| Crystal | Method | Remark | Unrelaxed W_sep [J m⁻²] |
|---|---|---|---|
| Y3Re on amorphous ZrO2 | ML-r²SCAN | a learned potential made the glass | 4.13 |
| OsLa deposited on ZrO2 | ML-r²SCAN | a learned potential made the glass | 3.09 |
| largely disordered Pb3Mg on amorphous Al2O3 with 2 O/nm² between them | ML-r²SCAN | a learned potential made the glass | 2.11 |
| largely disordered Zn3Pt on amorphous Al2O3 with 4.5 O/nm² between them | ML-r²SCAN | a learned potential made the glass | 2.91 |
| crystalline ScTaN2 deposited on ZrO2, with 2 interfacial O atoms per nm² | ML-r²SCAN | a learned potential made the glass | 4.21 |
| crystalline Hf3Ta deposited on HfSiO4 | ML-r²SCAN | a learned potential made the glass | 3.19 |
| largely disordered Zr3Ni deposited on HfSiO4, with 2 interfacial O atoms per nm² | ML-r²SCAN | a learned potential made the glass | 2.89 |
| crystalline Zr3WC4 deposited on Al2O3 | ML-r²SCAN | a learned potential made the glass | 1.38 |
| TiTl on amorphous HfO2 with 4.5 O/nm² between them | ML-r²SCAN | a learned potential made the glass | 3.13 |
| AgSc deposited on SiO2 | ML-r²SCAN | a learned potential made the glass | 2.34 |
| largely disordered BaCo deposited on ZrO2 | ML-r²SCAN | a learned potential made the glass | 2.93 |
| OsTi on amorphous SiO2 | ML-r²SCAN | a learned potential made the glass | 2.44 |